Values estimated by a neural network for materials that may not exist (not simulated directly).

With ML-DFT (r2SCAN), we obtain for orthorhombic Na2RbPO4 (Imm2) a static dielectric constant ε0 of 5.9. With ML-DFT (r2SCAN), we obtain for the (221) surface of Cd3BeS4 (P-43m) (from the bulk band edges) an E_vac − E_VBM of 6.3 eV.